Wherever a method is named below, the value is a machine-learned estimate of what it would give, not a calculation or measurement. Some random noise has been added.

For SiGe with a single Mg atom replacing Si sitting right next to a single H atom replacing Ge, estimated HSE06 gives the neutral binding energy (referenced to the two isolated neutral defects, positive if pairing is favoured) as about 2.0 eV.
The estimated HSE06 result for the association energy (energy released on pairing, with all species neutral) of a vacant Ge site next to substitutional Sc on the Si site in SiGe, ordered as zinc blende (the real alloy is random) is 2.6 eV.
Q: What is the estimated HSE06 defect-pair binding energy for one Be atom in place of a host Si atom next to Cd at a site normally held by Si in SiGe (remark: all defects neutral)? A: about 0.95 eV.
With exchange and correlation described by estimated HSE06, the vacancy-dopant cluster binding energy (amount by which the neutral cluster lies below all its isolated neutral parts) for the vacancy-centred SbCV cluster in silicon is about 2.3 eV.
For the vacancy-dopant cluster SnAl2V in silicon, the total binding energy (energy released on assembling the neutral cluster from isolated neutral defects) at the estimated HSE06 level of theory is 3.2 eV.
The value we adopt for the estimated HSE06 interstitial trapping energy (energy before capture minus energy after, neutral charge states throughout) of the dopant-decorated vacancy CV in Ge with interstitial B attached is 5.7 eV.
For the total vacancy-dopant binding energy for the dopant-decorated vacancy BAl2V in silicon (remark: all defects neutral), the estimated HSE06 value is 2.9 eV.
The full dissociation energy (cost of separating the cluster into a vacancy and individual dopants, all neutral) that estimated HSE06 assigns to the S3PV complex in germanium is 8.02 eV.
For the pair binding strength (energy by which the neutral pair lies below its separate neutral constituents) of Si with Mg substituting for Si sitting right next to Ga on the Si sublattice, estimated HSE06 yields 0.7 eV.
Turning to a complex of a single Zn atom replacing Ge and interstitial Fe at nearest-neighbour separation in SiGe, ordered as zinc blende (the real alloy is random), the estimated HSE06 defect binding energy (pair and separate parts all uncharged, positive means bound) amounts to 1.7 eV.
The estimated HSE06 defect-defect binding energy for interstitial Cr and an interstitial C atom on neighbouring sites in silicon (remark: all defects neutral) is 1.44 eV.
Estimated HSE06 | Ge containing interstitial Nb attached to the vacancy-dopant cluster B2V (remark: all defects neutral) | interstitial trapping energy | 4.5 eV
